Machine-learning estimates, not calculations

* rhombohedral PtTe(0001) on top of cubic PdCu3(111): ML-r2SCAN+rVV10 work of interfacial separation 1.64 J m⁻²
* orthorhombic Sr3As4(010) on top of tetragonal PtS(110): ML-r2SCAN+rVV10 work of interfacial separation 1.56 J m⁻²
* D03-ordered Fe3Al(110) on top of cubic Ge(100): ML-r2SCAN+rVV10 (remark: this method failed a lab check: work of separation) work of interfacial separation 2.65 J m⁻²
* hexagonal Hf(0001) on top of cubic Si(111): ML-r2SCAN+rVV10 (remark: this method failed a lab check: work of separation) work of interfacial separation 3.55 J m⁻²
* TaB(111) covered by Al(001): ML-r2SCAN+rVV10 (remark: this method has passed no lab check, and failed one on pairs that react) work of separation (WoS) 3.45 J m⁻²
* tetragonal Hf2Ge(101) on top of δ-TaNi3(001): ML-r2SCAN+rVV10 work of interfacial separation 4.09 J m⁻²
* monoclinic NbSe3(001) on top of full-Heusler Co2FeAl(110): ML-r2SCAN+rVV10 work of interfacial separation 1.81 J m⁻²
* H-phase Ti2AlN(0001) on top of cubic ZnS(111)A: ML-r2SCAN+rVV10 (remark: this method failed a lab check: work of separation) work of interfacial separation 2.49 J m⁻²